Crystal	Space group	Case	Functional	Remark	Result
orthorhombic BeSiAsP	I2_12_12_1	gallium-on-beryllium substitution	ML-DFT-HSE06	further charges may be stable	E_CBM - E(+1/0) 0.1 eV
tetragonal Mo2SeOF8	I4	-	ML-r2SCAN+rVV10 and r2SCAN	-	largest effective e_31 of a substrate-clamped film 0.25 C m⁻²
BaMn2P2	I4/mmm	-	ML-DFT-r2SCAN	-	(ρλ)_max (worst transport axis) 145 ×10⁻¹⁶ Ω m²
La4Rh3 on top of gallium arsenide (100)	-	-	ML-r2SCAN with HSE06 band edges	this method failed a lab check	hole Schottky barrier 1.0 eV
SrSn4(PO4)6	R-3	-	ML-DFT-r2SCAN	-	maximum polar-mode LO frequency ω_LO 1248 cm^-1
BaGdI5	C2/c	at 300 K	ML-r2SCAN+rVV10	-	frequency ω at which the normalized cumulative κ_L reaches 50% 24 cm^-1
orthorhombic Rh5PtNb6	Immm	-	ML-DFT-r2SCAN	-	opaque-surface solar absorptance α_sol 34 %
CaAu6Ag4	P-6m2	-	ML-DFT-r2SCAN	-	Fermi-level density of states 0.28 per eV per atom